Machine-learning estimates, not calculations

{"compound": "P6/mmm SrAg5(10-10) on I4/mmm NbPd3(001)", "method": "ML-estimated r2SCAN+rVV10", "interfacial work of separation [J/m2]": 2.6}
{"compound": "rhombohedral La2GeI2(0001)/tetragonal Bi2O2Se(101)", "method": "ML-estimated r2SCAN+rVV10", "interfacial work of separation [J/m2]": 0.3}